Estimates for ideal, clean interfaces

P4/mmm NbRu(111) on P4/mmm FePt(001) was studied in estimated r2SCAN+rVV10, where its work of separation equals 4.62 J m⁻².
Within estimated r2SCAN+rVV10, rhombohedral Fe$_2$O$_3$(10$\bar{1}$1) on a cubic YN(100) substrate is found to have a work of separation of 1.94 J m⁻².
Pmmn CuTe(001) on C2/m TiO(20-1) was studied in estimated r2SCAN+rVV10, where its work of separation equals 1.79 J m⁻².
tetragonal YSi$_2$(001) on a cubic PtP$_2$(100) substrate was studied in estimated r2SCAN+rVV10 (remark: this method failed a lab check: work of separation), where its work of separation equals 2.11 J m⁻².
hexagonal Co(0001) on a C15 YNi$_2$(100) substrate was studied in estimated r2SCAN+rVV10, where its work of separation equals 3.47 J m⁻².
Within estimated r2SCAN+rVV10, cubic Cu$_3$Au(100) on an orthorhombic AlGaN$_2$(100) [wurtzite (11-20)] substrate (remark: this method failed a lab check: work of separation) is found to have a work of separation of 2.06 J m⁻².
Within estimated r2SCAN+rVV10, cubic YMg(100) on a hexagonal YB$_2$(10$\bar{1}$1) substrate is found to have a work of separation of 2.23 J m⁻².
tetragonal Cr$_5$B$_3$(001) on a trigonal SrSb$_2$O$_6$(10$\bar{1}$2) substrate was studied in estimated r2SCAN+rVV10 (remark: this method failed a lab check: work of separation), where its work of separation equals 2.96 J m⁻².
Rh(111) on top of Ta-terminated Ta$_2$AlC(0001) (211 MAX type) was studied in estimated r2SCAN+rVV10 (remark: this method has passed no lab check, and failed one on pairs that react), where its work of separation equals 6.19 J m⁻².
Within estimated r2SCAN+rVV10, Pnma SrY2O4(001) on F-43m ZnSe(110) is found to have a work of separation of 0.66 J m⁻².
Within estimated r2SCAN+rVV10, Pm-3m MgPd(100) on P4/mmm MnPt(001) is found to have a work of separation of 3.29 J m⁻².
Fm-3m Pt(110) on Fm-3m ThGe(100) was studied in estimated r2SCAN+rVV10, where its work of separation equals 4.17 J m⁻².
Within estimated r2SCAN+rVV10, rhombohedral Y$_2$C(0001) on a tetragonal CuAlS$_2$(110) substrate (remark: this method failed a lab check: work of separation) is found to have a work of separation of 1.89 J m⁻².
hexagonal CuS(0001) on a cubic CoSi$_2$(111) substrate was studied in estimated r2SCAN+rVV10, where its work of separation equals 2 J m⁻².
P4/nmm AgLaOS(001) on C2/c Ta2O5(100) was studied in estimated r2SCAN+rVV10, where its work of separation equals 0.79 J m⁻².
bcc Li(110) on a cubic YB$_6$(110) substrate was studied in estimated r2SCAN+rVV10, where its work of separation equals 2.51 J m⁻².